Surrogate-model predictions for known or invented materials

We ran ML-r²SCAN+rVV10 on amorphous Ga42In9Se49 (remark: a learned potential made the glass) and found that its gravimetric density is 5.11 g cm⁻³.

When amorphous Fe41Co38B21 is calculated with ML-DFT (r2SCAN) (remark: a learned potential made the glass), the gravimetric density is 7.80 g cm⁻³.

We ran ML-DFT (r2SCAN) on amorphous Y57B23Al20 (remark: a learned potential made the glass) and found that its gravimetric density is 4.14 g cm⁻³.

We ran ML-r²SCAN+rVV10 on a-Al₀.₈₉Hf₀.₁₁O₁.₃₅N₀.₁₃ (remark: a learned potential made the glass) and found that its gravimetric density is 4.12 g cm⁻³.

When a-Ni₃₉Ta₁₉B₄₂ (at.%) is calculated with ML-DFT (r2SCAN) (remark: a learned potential made the glass), the gravimetric density is 10.34 g cm⁻³.

When a-ZrO₂–SiO₂–B₂O₃–GeO₂ (54.6 mol% ZrO₂, 19.7 mol% SiO₂, 9.3 mol% B₂O₃, 16.4 mol% GeO₂) is calculated with ML-r²SCAN+rVV10 (remark: a learned potential made the glass), the gravimetric density is 4.17 g cm⁻³.

When a-ZnO–SiO₂–SnO₂–WO₃ (33 mol% ZnO, 31 mol% SiO₂, 22 mol% SnO₂, 14 mol% WO₃) is calculated with ML-r²SCAN+rVV10 (remark: a learned potential made the glass), the gravimetric density is 4.94 g cm⁻³.

We ran ML-r²SCAN+rVV10 on a-SnO₂-Ga₂O₃-In₂O₃ (molar ratio 71:17.4:11.6) (remark: a learned potential made the glass) and found that its gravimetric density is 6.38 g cm⁻³.

When a-Bi₂₂Sb₄₈S₃₀ (at.%) is calculated with ML-r²SCAN+rVV10 (remark: a learned potential made the glass), the gravimetric density is 5.70 g cm⁻³.

When a-Ga₂₉Ge₄₂Se₂₉ (at.%) is calculated with ML-r²SCAN+rVV10 (remark: a learned potential made the glass), the gravimetric density is 5.07 g cm⁻³.

We ran ML-r²SCAN+rVV10 on amorphous Hf70Lu24Al6 oxynitride with 30% N (remark: a learned potential made the glass) and found that its gravimetric density is 9.49 g cm⁻³.

When a-In₂O₃-ZnO-Ga₂O₃ (molar ratio 42.3:46.2:11.5) is calculated with ML-r²SCAN+rVV10 (remark: a learned potential made the glass), the gravimetric density is 6.34 g cm⁻³.

When a-ZrO₂–TiO₂–WO₃ (55 mol% ZrO₂, 25 mol% TiO₂, 20 mol% WO₃) is calculated with ML-r²SCAN+rVV10 (remark: a learned potential made the glass), the gravimetric density is 5.43 g cm⁻³.

We ran ML-r²SCAN+rVV10 on a-SiO₂–B₂O₃–Al₂O₃ (94.7 mol% SiO₂, 3.2 mol% B₂O₃, 2.1 mol% Al₂O₃) (remark: a learned potential made the glass) and found that its gravimetric density is 2.20 g cm⁻³.

We ran ML-r²SCAN+rVV10 on amorphous Hf67Y26Nb7 oxide (remark: a learned potential made the glass) and found that its gravimetric density is 8.10 g cm⁻³.

When a-Sn₀.₄₆Al₀.₄₁B₀.₁₃O₁.₅₁N₀.₁₅ is calculated with ML-r²SCAN+rVV10 (remark: a learned potential made the glass), the gravimetric density is 4.98 g cm⁻³.

When a-SiO₂–Ta₂O₅–Y₂O₃ (62.1 mol% SiO₂, 22.8 mol% Ta₂O₅, 15.2 mol% Y₂O₃) is calculated with ML-r²SCAN+rVV10 (remark: a learned potential made the glass), the gravimetric density is 4.90 g cm⁻³.

When amorphous La65Zr35 oxynitride with 24% N is calculated with ML-r²SCAN+rVV10 (remark: a learned potential made the glass), the gravimetric density is 5.94 g cm⁻³.

We ran ML-r²SCAN+rVV10 on a-Sb₃₁Te₂₉S₄₀ (at.%) (remark: a learned potential made the glass) and found that its gravimetric density is 4.78 g cm⁻³.

We ran ML-r²SCAN+rVV10 on a-Ge₂₃Si₁₈Se₅₉ (at.%) (remark: a learned potential made the glass) and found that its gravimetric density is 3.96 g cm⁻³.

We ran ML-r²SCAN+rVV10 on a-Ta₂O₅–Ga₂O₃–GeO₂–ZrO₂ (46.8 mol% Ta₂O₅, 11.9 mol% Ga₂O₃, 22.2 mol% GeO₂, 19 mol% ZrO₂) (remark: a learned potential made the glass) and found that its gravimetric density is 6.58 g cm⁻³.

We ran ML-DFT (r2SCAN) on Mo₃₇Zr₃₆Sr₂₇ metallic glass (at.%) (remark: a learned potential made the glass) and found that its gravimetric density is 5.53 g cm⁻³.

When a-Al₀.₇Zr₀.₂₃Si₀.₀₇O₁.₀₂N₀.₄₂ is calculated with ML-r²SCAN+rVV10 (remark: a learned potential made the glass), the gravimetric density is 3.77 g cm⁻³.

We ran ML-r²SCAN+rVV10 on a-SiO₂–SrO (83 mol% SiO₂, 17 mol% SrO) (remark: a learned potential made the glass) and found that its gravimetric density is 2.68 g cm⁻³.